Estimated by a model fitted to DFT

formula; functional; remark; result
RuAl(110)/Ta-terminated TaN(101̄1) (tungsten carbide type) interface; estimated r2SCAN+rVV10; this method has passed no lab check, and failed one on pairs that react; work of separation (WoS) 4.5 J m-2
monoclinic TaTe₂(201̄) deposited on orthorhombic Ti₃B₄(001); estimated r2SCAN+rVV10; -; work of interfacial separation 1.67 J m-2
Cmcm TiSi2(010) on Fm-3m Pd(110); estimated r2SCAN+rVV10; -; work of interfacial separation 4.42 J m-2
cubic ScSe(100) deposited on cubic SrTiO₃(110); estimated r2SCAN+rVV10; this method failed a lab check: work of separation; work of interfacial separation 1.32 J m-2
I41/amd Sn(101) on Fm-3m ScSb(100); estimated r2SCAN+rVV10; -; work of interfacial separation 0.84 J m-2
AgMg(110) on La-ended La2SiO5(010) (X1 oxyorthosilicate structure); estimated r2SCAN+rVV10; this method failed a lab check: a work of adhesion's change between two substrates; work of separation (WoS) 0.89 J m-2
P-31c Ti6O(0001) on R-3m Sb(0001); estimated r2SCAN+rVV10; -; work of interfacial separation 1.95 J m-2
hexagonal Ru(101̄0) deposited on rhombohedral SrCN₂(112̄0); estimated r2SCAN+rVV10; this method failed a lab check: work of separation; work of interfacial separation 1.25 J m-2
L12 TmIn₃(110) deposited on monoclinic Co₂Al₉(101); estimated r2SCAN+rVV10; -; work of interfacial separation 2.27 J m-2
Pt(111)/niobium monoxide-structured NbO(110) interface; estimated r2SCAN+rVV10; this method has passed no lab check, and failed one on pairs that react; work of separation (WoS) 3.92 J m-2
Cu3Au-type VIr₃(111) deposited on α-Co₂Si(001); estimated r2SCAN+rVV10; -; work of interfacial separation 4.8 J m-2
3C-Ag(111) deposited on CrB-type TaB(010); estimated r2SCAN+rVV10; -; work of interfacial separation 3.21 J m-2
cubic SrPd₂(100) deposited on t-ZrO₂(001); estimated r2SCAN+rVV10; this method failed a lab check: work of separation; work of interfacial separation 1.26 J m-2
tetragonal Ti₃Ge(101) deposited on hexagonal Zr(101̄1); estimated r2SCAN+rVV10; -; work of interfacial separation 3.57 J m-2
cubic LuS(100) deposited on orthorhombic MgB₄(001); estimated r2SCAN+rVV10; this method failed a lab check: work of separation; work of interfacial separation 1.64 J m-2
hexagonal Be(101̄1) deposited on tetragonal MnAl(001); estimated r2SCAN+rVV10; -; work of interfacial separation 3.7 J m-2